Surrogate-model predictions

{"compound": "hexagonal lanthanum oxide", "space_group": "P3̄m1", "system": "(B_La + Fe_La) complex", "method": "ML-predicted HSE", "remark": "shallow levels aren't counted", "E(+/0) - E_VBM [eV]": 1.09}
{"compound": "ZB gallium arsenide", "system": "(Mo_Ga + Crᵢ) complex", "method": "ML-estimated HSE", "binding energy (> 0 is attractive) for Mo_Ga⁻ + Crᵢ⁰ ⇌ (Mo_Ga-Crᵢ)⁻ [eV]": 0.8}
{"compound": "zinc-blende ZnS", "space_group": "F-43m", "system": "vacancy of S next to interstitial K", "method": "ML-predicted HSE", "binding energy (> 0 is attractive) for V_S⁻ + Kᵢ⁺ ⇌ (V_S-Kᵢ)⁰ [eV]": 1.35}
{"compound": "alpha-Al2O3", "space_group": "R-3c", "system": "interstitial Fe next to interstitial Mn", "method": "estimated HSE", "binding energy (> 0 is attractive) for Feᵢ²⁺ + Mnᵢ³⁺ ⇌ (Feᵢ-Mnᵢ)⁵⁺ [eV]": -1.48}
{"compound": "α-gallium nitride", "system": "(Hf_Ga + Mnᵢ) complex", "method": "surrogate HSE", "binding energy (> 0 is attractive) for Hf_Ga⁺ + Mnᵢ⁰ + e⁻ ⇌ (Hf_Ga-Mnᵢ)⁰ [eV]": 0.34}
{"compound": "c-indium oxide", "system": "(Hf_In + Liᵢ) complex", "method": "ML-predicted HSE", "binding energy (> 0 is attractive) for neutral pair from neutral constituents [eV]": -0.34}
{"compound": "zincblende Si₀.₅Ge₀.₅", "space_group": "F4̄3m", "system": "(Ga_Ge + Oᵢ) complex, compositionally ordered alloy", "method": "ML-predicted HSE", "binding energy (> 0 is attractive) for Fermi level in the middle of the gap [eV]": 0.12}
{"compound": "ceria (CeO₂)", "space_group": "Fm3̄m", "system": "(Lu_Ce + Liᵢ) complex", "method": "ML-estimated HSE", "binding energy (> 0 is attractive) for Lu_Ce⁻ + Liᵢ⁺ ⇌ (Lu_Ce-Liᵢ)⁰ [eV]": 0.44}
{"compound": "monoclinic zirconia", "space_group": "P2₁/c", "system": "(Zn_Zr + V_O) complex", "method": "ML-predicted HSE", "binding energy (> 0 is attractive) for Zn_Zr²⁻ + V_O²⁺ ⇌ (Zn_Zr-V_O)⁰ [eV]": 1.79}
{"compound": "monoclinic hafnium oxide", "space_group": "P2₁/c", "system": "(Be_Hf + In_Hf) complex", "method": "ML-predicted HSE", "binding energy (> 0 is attractive) for neutral pair from neutral constituents [eV]": 1.25}
{"compound": "diamond cubic Si", "space_group": "Fd-3m", "system": "Y on Si's site next to interstitial Cu", "method": "surrogate HSE", "binding energy (> 0 is attractive) for neutral pair from neutral constituents [eV]": 1.38}
{"compound": "α-quartz SiO2", "space_group": "P3221", "system": "Br on O's site next to interstitial Cu", "method": "estimated HSE", "remark": "shallow levels aren't counted", "E(0/2-) - E_VBM [eV]": 7.09}
{"compound": "bulk 2H-tungsten disulfide", "system": "Clᵢ diffusion, charge state -1", "method": "ML-predicted r²SCAN", "migration barrier [eV]": 1.12}
{"compound": "rutile titanium dioxide", "system": "(Li_Ti + Coᵢ) complex", "method": "ML-HSE", "binding energy (> 0 is attractive) for Li_Ti³⁻ + Coᵢ⁰ ⇌ (Li_Ti-Coᵢ)³⁻ [eV]": 0.39}
{"compound": "wurtzite beryllium oxide", "system": "(Ca_Be + La_Be) complex", "method": "ML-estimated HSE", "remark": "shallow levels aren't counted", "E(-/3-) - E_VBM [eV]": 9.25}
{"compound": "cubic Sc2O3", "space_group": "Ia-3", "system": "I on O's site next to Y on Sc's site", "method": "ML-predicted HSE", "remark": "shallow levels aren't counted", "E(-/3-) - E_VBM [eV]": 5.66}
{"compound": "IGZO (InGaZnO₄)", "space_group": "P2/m", "system": "(In_Zn + Oᵢ) complex, compositionally ordered alloy", "method": "ML-predicted HSE", "remark": "shallow levels aren't counted", "E(+/-) - E_VBM [eV]": 1.97}
{"compound": "3C-silicon carbide", "system": "vacancy-mediated strontium diffusion on the silicon sublattice, charge state 0", "method": "ML-r²SCAN", "migration barrier [eV]": 5.26}
{"compound": "diamond-cubic germanium", "system": "Hfᵢ diffusion, charge state +2", "method": "surrogate r²SCAN", "migration barrier [eV]": 1.41}
{"compound": "zinc monoselenide", "system": "Zn-site B next to Se-site N", "method": "ML-HSE", "binding energy (> 0 is attractive) for Fermi level at the conduction band minimum [eV]": 0.64}
{"compound": "ordered Hf₀.₅Zr₀.₅O₂", "space_group": "Pc", "system": "(Al_Zr + Sr_Hf) complex, compositionally ordered alloy", "method": "surrogate HSE", "binding energy (> 0 is attractive) for Al_Zr⁻ + Sr_Hf²⁻ ⇌ (Al_Zr-Sr_Hf)³⁻ [eV]": 0.04}
{"compound": "WC-type tantalum nitride", "system": "vacancy-mediated palladium diffusion on the nitrogen sublattice", "method": "estimated r²SCAN", "migration barrier [eV]": 4.77}
{"compound": "rutile tin dioxide", "system": "Hᵢ diffusion, charge state -1", "method": "estimated r²SCAN", "migration barrier [eV]": 0.8}
{"compound": "wurtzite aluminum nitride", "space_group": "P6₃mc", "system": "(C_N + Te_N) complex", "method": "ML-HSE", "binding energy (> 0 is attractive) for Fermi level at the valence band maximum [eV]": 0.2}
{"compound": "c-boron nitride", "system": "(Cl_N + V_B) complex", "method": "ML-predicted HSE", "binding energy (> 0 is attractive) for neutral pair from neutral constituents [eV]": 10.5}
{"compound": "cuprite cuprous oxide", "system": "(Hf_Cu + Coᵢ) complex", "method": "ML-HSE", "remark": "shallow levels aren't counted", "E(+/0) - E_VBM [eV]": 1.24}
{"compound": "rutile GeO2", "space_group": "P42/mnm", "system": "Ti on Ge's site next to a vacancy of Ge", "method": "ML-predicted HSE", "binding energy (> 0 is attractive) for neutral pair from neutral constituents [eV]": 0.37}
{"compound": "β-gallium oxide", "space_group": "C2/m", "system": "(La_Ga + Sn_Ga) complex", "method": "estimated HSE", "remark": "shallow levels aren't counted", "E(2+/+) - E_VBM [eV]": 0.32}
{"compound": "zircon-type ZrSiO₄", "system": "Sᵢ diffusion, charge state -2", "method": "ML-predicted r²SCAN", "migration barrier [eV]": 0.39}
{"compound": "2H-MoS2", "space_group": "P63/mmc", "system": "As on Mo's site next to interstitial Cr", "method": "ML-predicted HSE", "binding energy (> 0 is attractive) for neutral pair from neutral constituents [eV]": 1.91}
{"compound": "magnesium oxide (MgO)", "space_group": "Fm3̄m", "system": "(La_Mg + Na_Mg) complex", "method": "ML-estimated HSE", "binding energy (> 0 is attractive) for Fermi level at the valence band maximum [eV]": 0.16}
{"compound": "zincblende cadmium telluride", "system": "Mnᵢ diffusion, charge state +2", "method": "ML-estimated r²SCAN", "migration barrier [eV]": 0.56}